These calculated values have been blurred a little, so none is exact.

Based on approximate PBE0, the double donor level (2+/+) above Ev for N on O's site next to N on O's site in cubic Sc2O3 (Ia-3) is estimated at about 2.83 eV.
The approximate HSE06+SOC functional places the conduction band offset of In₀.₂₅Al₀.₃₁₂₅Ga₀.₄₃₇₅Sb with respect to In₀.₈₇₅Al₀.₁₂₅Sb for the junction between InₓAl₁₋ₓSb (x = 0.875) and In₀.₂₅Al₀.₃₁₂₅Ga₀.₄₃₇₅Sb grown on In₀.₆₂₅Ga₀.₃₇₅Sb(001) at about 0.1 eV.
Approximate DFT-HSE06 puts the energy of segregation from the germanium interior to the interface for N in place of Ge at the interface of GaAs on Ge(110) (1.46×10¹⁴ per cm²) at about -0.3 eV.
Approximate DFT-r2SCAN association energy (energy cost of separating the pair) for (S_N-Ti_Al)[2+] formed from S_N[+] + Ti_Al[+] for S on N's site next to Ti on Al's site in wurtzite AlN (P63mc): about -0.59 eV.
Next is Bi₂Se₃/SnSe₂ bilayer (remark: this method failed a lab check: barrier for holes), where approximate r²SCAN+rVV10 with HSE06 band edges puts the valence band offset of SnSe₂ with respect to Bi₂Se₃ at -0.04 eV.
For the conduction band offset of Al₀.₃₁₂₅Ga₀.₆₈₇₅As with respect to In₀.₄₃₇₅Ga₀.₅₆₂₅P of the junction between InₓGa₁₋ₓP (x = 0.4375) and AlₓGa₁₋ₓAs (x = 0.3125) grown on GaAs(001), approximate HSE06+SOC yields about 0.10 eV.
At the approximate DFT-r2SCAN level, the energy for Ge-site substitution in the second Si₀.₇₅Ge₀.₂₅ atomic layer with respect to the main interfacial site for the Si-on-Si₀.₇₅Ge₀.₂₅(001) heterojunction with Sn incorporated on an interfacial Ge or Si lattice site (1.66×10¹⁴ per cm²) (remark: the alloy is an ordered stand-in) is about 0.0 eV.
Turning to H as an interstitial at the interface of Al0.25Ga0.75N on GaN(0001) (2.85×10¹⁴ per cm²), the approximate DFT-r2SCAN E(dopant in Al₀.₂₅Ga₀.₇₅N) − E(dopant in GaN) amounts to -0.1 eV.
The valence band offset of HfNBr with respect to GaSe that approximate r²SCAN+rVV10 with HSE06 band edges assigns to GaSe on HfNBr (remark: this method failed a lab check: barrier for holes) is about -0.88 eV.
The approximate DFT-r2SCAN functional places the unrelaxed Wad for the a-Al₂O₃–crystalline Nb₃TaC₄ interface, interfacial oxygen 2 nm⁻² (remark: a learned potential made the glass) at 2.9 J/m^2.
For Sn in place of Ge or Si at the interface of Si0.5Ge0.5 on Ge(001) (0.78×10¹⁴ per cm²) (remark: the alloy is an ordered stand-in), we find the approximate DFT-r2SCAN energy to transfer the dopant from the Si₀.₅Ge₀.₅ interior to the interface to be -0.07 eV.
The entry for Sc on Hf's site next to a vacancy of O in HfZrO4 (Pc, an ordered alloy) records the approximate DFT-HSE06 double acceptor level (−/2−) below Ec as about 0.20 eV.
For reference, the approximate DFT-HSE06 association energy (energy cost of separating the pair) for neutral pair from neutral constituents for a Si atom occupying an Al lattice site next to a Si atom occupying an Al lattice site in α-aluminum(III) oxide (#167) is about 2.16 eV.
In approximate DFT-r2SCAN, the segregation energy per defect associated with a (20$\bar{2}$1) grain boundary in Ru with O at interstitial site 1, H at interstitial site 3 and substitutional Cl at the expanded site is about -1.46 eV.
When As on Ga's site next to Cu on Ga's site in zinc-blende GaAs (F-43m) is treated with approximate DFT-HSE06, the association energy (energy cost of separating the pair) for (As_Ga-Cu_Ga)[+] formed from As_Ga[2+] + Cu_Ga[−] is about 0.4 eV.
With exchange and correlation described by approximate r²SCAN with HSE06 band edges, the φBp for Yb₃Si₅ on top of CdSe(0001) (remark: this method failed a lab check: a barrier's change between two contacts on one III–V crystal; this method failed a lab check: a barrier's change between two nitrides or other such compounds on Si or Ge) is 2.3 eV.
For the junction between InₓAl₁₋ₓN (x = 0.1875) and In₀.₀₆₂₅Al₀.₁₈₇₅Ga₀.₇₅N grown on GaN(0001), the approximate HSE06+SOC conduction band offset of In₀.₀₆₂₅Al₀.₁₈₇₅Ga₀.₇₅N with respect to In₀.₁₈₇₅Al₀.₈₁₂₅N is about -0.48 eV.
